compound, symmetry, functional, lower limit of lattice thermal conductivity [W/m-K]
Np₂BaK₂S₇, I4/mmm, ML-r²SCAN+rVV10, 0.47